{"compound": "amorphous Si0.57Na0.33B0.1O1.455", "method": "ML-r²SCAN+rVV10", "remark": "a learned potential made the glass", "E [GPa]": 47.1}
{"compound": "Fe0.76Zr0.15P0.09 glass", "method": "ML-r2SCAN", "remark": "a learned potential made the glass; the modulus is about 15% above a fully relaxed glass's", "E [GPa]": 129}
{"compound": "amorphous Ga0.57Zn0.43O1.285", "method": "ML-r²SCAN+rVV10", "remark": "a learned potential made the glass", "E [GPa]": 99}
{"compound": "Ta0.76C0.24 glass (mass density 2.414 g cm⁻³)", "method": "ML-r²SCAN+rVV10", "remark": "a learned potential made the glass", "E [GPa]": 227}
{"compound": "amorphous Ta0.76Ti0.16Nb0.08O2.42", "method": "ML-r²SCAN+rVV10", "remark": "a learned potential made the glass", "E [GPa]": 93}
{"compound": "amorphous Sn56Al17Sb14Si13 oxide", "method": "ML-r²SCAN+rVV10", "remark": "a learned potential made the glass", "E [GPa]": 118}
{"compound": "amorphous Si0.74Bi0.13Hf0.13O1.935", "method": "ML-r²SCAN+rVV10", "remark": "a learned potential made the glass", "E [GPa]": 63}
{"compound": "Co0.57Nb0.24W0.19 glass", "method": "ML-r2SCAN", "remark": "a learned potential made the glass; the modulus is about 15% above a fully relaxed glass's", "E [GPa]": 166}
{"compound": "amorphous Ga0.07Ge0.33Se0.6", "method": "ML-r²SCAN+rVV10", "remark": "a learned potential made the glass", "E [GPa]": 23.3}
{"compound": "amorphous In60Ga32Sn8 oxide", "method": "ML-r²SCAN+rVV10", "remark": "a learned potential made the glass", "E [GPa]": 113}
{"compound": "amorphous Si76Sc19Mg5 oxide", "method": "ML-r²SCAN+rVV10", "remark": "a learned potential made the glass", "E [GPa]": 71}
{"compound": "amorphous Cu0.22Mo0.05N0.13H0.6 (mass density 2.376 g cm⁻³)", "method": "ML-r²SCAN+rVV10", "remark": "a learned potential made the glass", "E [GPa]": 139}
{"compound": "amorphous C-H-B (18 at.% H and 16 at.% B, balance C, mass density 1.839 g cm⁻³)", "method": "ML-r²SCAN+rVV10", "remark": "a learned potential made the glass", "E [GPa]": 159}
{"compound": "amorphous Mo0.21Si0.09C0.07N0.63", "method": "ML-r2SCAN", "remark": "a learned potential made the glass; the modulus is about 15% above a fully relaxed glass's", "E [GPa]": 128}
{"compound": "amorphous Ta0.54Lu0.19Al0.18Si0.09O2.085", "method": "ML-r²SCAN+rVV10", "remark": "a learned potential made the glass", "E [GPa]": 97}
{"compound": "amorphous Sc0.44Hf0.34La0.22O1.67", "method": "ML-r²SCAN+rVV10", "remark": "a learned potential made the glass", "E [GPa]": 123}
{"compound": "amorphous Sb21In12Te67", "method": "ML-r²SCAN+rVV10", "remark": "a learned potential made the glass", "E [GPa]": 21.7}
{"compound": "amorphous As22Se41Te18S19", "method": "ML-r²SCAN+rVV10", "remark": "a learned potential made the glass", "E [GPa]": 15.0}
{"compound": "amorphous Ba0.74Bi0.26O1.13", "method": "ML-r²SCAN+rVV10", "remark": "a learned potential made the glass", "E [GPa]": 35.2}
{"compound": "amorphous Zn0.52Ti0.48O1.48", "method": "ML-r²SCAN+rVV10", "remark": "a learned potential made the glass", "E [GPa]": 106}
{"compound": "amorphous Ge0.57Si0.1Te0.13Se0.2", "method": "ML-r²SCAN+rVV10", "remark": "a learned potential made the glass", "E [GPa]": 48.0}
{"compound": "Ni0.8Fe0.06P0.14 glass", "method": "ML-r2SCAN", "remark": "a learned potential made the glass; the modulus is about 15% above a fully relaxed glass's", "E [GPa]": 121}
{"compound": "amorphous Ta0.53Ti0.27Hf0.2O2.265", "method": "ML-r²SCAN+rVV10", "remark": "a learned potential made the glass", "E [GPa]": 106}
{"compound": "amorphous Ge0.64Si0.17Se0.19", "method": "ML-r²SCAN+rVV10", "remark": "a learned potential made the glass", "E [GPa]": 72}